Machine-learning estimates, not calculations

Cmcm SrSn(001) on I4/mmm MoSi2(101) by surrogate r2SCAN+rVV10 -> ideal work of separation (W_sep) 1.6 J/m²
film of orthorhombic Pd7Se4(100) on tetragonal TaAs(001) by surrogate r2SCAN+rVV10 -> ideal work of separation (W_sep) 3.6 J/m²
film of orthorhombic CuSe2(101) on orthorhombic Ag3Sn(001) by surrogate r2SCAN+rVV10 -> ideal work of separation (W_sep) 0.9 J/m²
film of cubic PrCd(110) on trigonal Er2O2Se(01-11) by surrogate r2SCAN+rVV10 (remark: this method failed a lab check: work of separation) -> ideal work of separation (W_sep) 1.3 J/m²
film of cubic TaN(100) on cubic Cu3TaSe4(110) by surrogate r2SCAN+rVV10 (remark: this method failed a lab check: work of separation) -> ideal work of separation (W_sep) 0.9 J/m²
film of cubic Rb2TeCl6(110) on tetragonal CuAlS2(110) by surrogate r2SCAN+rVV10 -> ideal work of separation (W_sep) 0.4 J/m²
Zr(0001) deposited on SiO2(100) (rutile type) by surrogate r2SCAN+rVV10 (remark: this method failed a lab check: a work of adhesion's change between two substrates) -> separation work 1.5 J/m²
film of cubic V(100) on tetragonal AgAlTe2(110) by surrogate r2SCAN+rVV10 (remark: this method failed a lab check: work of separation) -> ideal work of separation (W_sep) 2.2 J/m²
film of cubic Ca(100) on orthorhombic ZrPtGe(100) by surrogate r2SCAN+rVV10 -> ideal work of separation (W_sep) 2.7 J/m²
P-4m2 HgCdTe2(100) [zincblende (110)] on Fddd RuAl2(111) by surrogate r2SCAN+rVV10 -> ideal work of separation (W_sep) 1.4 J/m²
film of rhombohedral Pt2Te3(0001) on trigonal InSiTe3(0001) by surrogate r2SCAN+rVV10 (remark: this method failed a lab check: work of separation) -> ideal work of separation (W_sep) 0.4 J/m²
film of orthorhombic CrB4(001) on rhombohedral Ge4As2Te7(0001) by surrogate r2SCAN+rVV10 (remark: this method failed a lab check: work of separation) -> ideal work of separation (W_sep) 1.2 J/m²
film of cubic TmMg(100) on orthorhombic BeAl2O4(101) by surrogate r2SCAN+rVV10 (remark: this method failed a lab check: work of separation) -> ideal work of separation (W_sep) 2 J/m²
film of cubic ZnTe(111)B on cubic CuI(111)B by surrogate r2SCAN+rVV10 -> ideal work of separation (W_sep) 0.3 J/m²
Im-3m Na(110) on P-62m SrP(10-10) by surrogate r2SCAN+rVV10 (remark: this method failed a lab check: work of separation) -> ideal work of separation (W_sep) 0.8 J/m²
film of cubic HoHg(110) on monoclinic BaBiO3(010) by surrogate r2SCAN+rVV10 (remark: this method failed a lab check: work of separation) -> ideal work of separation (W_sep) 3.8 J/m²